C12H12I2N2Zn [C2/c] by ML-r2SCAN+rVV10 → estimated E$_g$ 2.76 eV
Mg8NbNi2Os [P4/nbm] by ML-r²SCAN → estimated E$_g$ 0.00 eV
AgCuMgSiSe$_4$ [Pc, #7] by ML-r²SCAN → estimated E$_g$ 1.48 eV
TiV2Ru [Immm] by ML-r²SCAN → estimated E$_g$ 0.00 eV
Na2ZnPd2O6 [C2/m] by ML-r²SCAN → estimated E$_g$ 1.65 eV
Ti$_4$MnPt$_5$ [Pmmm, #47] by ML-r²SCAN → estimated E$_g$ 0.00 eV
inverse spinel FeGa$_2$O$_4$ [Imma, #74] by ML-r2SCAN+U → estimated E$_g$ 0.71 eV
Sr3Pt4Cu2 [C2/m] by ML-r²SCAN → estimated E$_g$ 0.00 eV
Ag$_2$Au$_3$Ga$_2$ [C2/m, #12] by ML-r²SCAN → estimated E$_g$ 0.00 eV
Cs$_3$Na$_2$ScF$_9$ [P-3m1, #164] by ML-r²SCAN → estimated E$_g$ 0.00 eV
HoS2Sn3Te2 [No. 99] by ML-vdW-DF3-opt2 (remark: 4f levels left out) → estimated E$_g$ 0.00 eV
Na$_2$V$_2$Sb$_4$Se$_9$S$_3$ [P1, #1] by ML-r²SCAN → estimated E$_g$ 0.68 eV
Y2Sc4SiS5 [Cmmm] by ML-r²SCAN → estimated E$_g$ 0.00 eV
Ni2PtSi6 [C2/c] by ML-r²SCAN → estimated E$_g$ 0.00 eV
Mg4TeSe2S [R3m] by ML-r²SCAN → estimated E$_g$ 1.68 eV
K2CuReAgGe3Cl14 [R3] by ML-r²SCAN → estimated E$_g$ 1.49 eV